ML-r2SCAN + SOC predicts that AgTi2(AsO4)3 (space group No. 167) has a linear-in-k valence-band spin-splitting parameter of 0.0000 eV Å.

ML-r2SCAN + SOC predicts that K2MgHf2Te6 (space group No. 12) has a linear-in-k valence-band spin-splitting parameter of 0.0000 eV Å.

ML-r2SCAN + SOC gives Sr4As3 (space group No. 55) a linear-in-k valence-band spin-splitting parameter of 0.0000 eV Å.

ML-r2SCAN + SOC gives LiAl7O2N6 (space group No. 26) a linear-in-k valence-band spin-splitting parameter of 0.0551 eV Å.